None of the values below was calculated or measured; each is a machine-learned estimate of what the named method would yield. Some random noise has been added.

Based on ML-HSE06 hybrid DFT, the complex binding energy (neutral defects, > 0 is attractive) for a gold interstitial complexed with a copper interstitial (Au_i–Cu_i) in rutile GeO2 (P42/mnm, no. 136) is estimated at about 1.9 eV.
When Ru at an interstitial site at the interface that SiGe(001) forms with ZrSi2 (remark: an idealized interface) is treated with ML-r2SCAN meta-GGA, the bulk-to-interface transfer energy (dopant energy at the best interface site minus that in the semiconductor) is about -3.57 eV.
The short answer is that the ML-HSE06 hybrid DFT Eb (neutral pair from neutral constituents, positive if bound) for a vacancy of As next to interstitial Al in CuAu-I ordered InGaAs2 (P-4m2, an ordered alloy) is 2.0 eV.
At the ML-r2SCAN meta-GGA level, the relaxed separation work for the Pt(001)/TiSi2(001) (C54 type) stack with O at a coverage of 1/3 ML between the layers (remark: not checked against measurements) is 3.21 J/m^2.
This section concerns a substitutional Sn atom where Re meets Si(110) (remark: an idealized interface), whose dopant segregation energy (best interface site relative to the semiconductor interior, negative if the interface is preferred) in ML-r2SCAN meta-GGA is about -0.29 eV.
What does ML-r2SCAN meta-GGA give for the segregation energy (final minus initial energy as the dopant leaves the semiconductor interior for the best interface site) of a single Zn interstitial at the buried interface of HfO2-covered Si3Ge(001) (remark: an idealized interface; a learned potential made the glass)? -2.2 eV.
Our ML-r2SCAN meta-GGA estimate of the interfacial dopant segregation energy for the Zn-on-Si substitution at an interface site in the Ho2Si2O7/Si(001) stack (remark: an idealized interface; a learned potential made the glass) is -0.29 eV.
ML-HSE06 hybrid DFT predicts the pairing energy (positive means attraction) for neutral pair from neutral constituents for Si on Te's site next to interstitial Na in ZnTe (F-43m) to be 2.11 eV.
If you need the minimum segregation energy (interface minus semiconductor interior, at the most favourable site) for ZrGe2 on Ge(001) with Se on a host lattice site at the interface (remark: an idealized interface), ML-r2SCAN meta-GGA gives about -3.0 eV.
If you need the pairing energy (neutral pair from neutral constituents, energy cost of separating the pair) for a hafnium–cobalt defect pair (Hf_Ge–Coᵢ) in diamond-cubic germanium, ML-HSE06 hybrid DFT gives 1.19 eV.
Applied to Ni(001) in contact with SrO-terminated cubic perovskite-structured SrTiO3(001) across an interface containing 2.6e14 atoms/cm² of F (remark: this method failed a lab check: a work of adhesion's change between two substrates), ML-r²SCAN+rVV10 gives the relaxed interfacial work of separation as 1.06 J/m^2.
The table lists the ML-r2SCAN meta-GGA dopant segregation energy (positive if the dopant prefers the semiconductor interior to every interface site) for the Cl interstitial at the junction of WSi2 (MoSi2 type) and SiGe(001) (remark: an idealized interface) as about -3.5 eV.
Entry for a vacancy whose nearest neighbours include three Zn and one Bi in Si (remark: all defects neutral): ML-HSE06 hybrid DFT total cluster binding energy = 7.70 eV.
Evaluating the pair binding energy (neutral defects, energy released on pairing) for the Na–Mn complex (Na_Ge–Mn_i) in diamond-cubic Ge (#227) with ML-HSE06 hybrid DFT gives 2.6 eV.
Within ML-r²SCAN+rVV10, the separation energy per unit area (after relaxation, impurity kept on the side that minimizes the energy) for CuAl2-structured Ni2B(101) covered first with 3.1e14 atoms/cm² of B and then with Pt(111) (remark: this method has passed no lab check, and failed one on pairs that react) comes to 4.3 J/m^2.
For one Au atom in an interstitial position at the Ge(111) face beneath a layer of Nb5Si3 (relaxed from COD 1528784) (remark: an idealized interface), the ML-r2SCAN meta-GGA interface segregation energy (referenced to the dopant inside the semiconductor, negative if the best interface site attracts it) is about -2.61 eV.
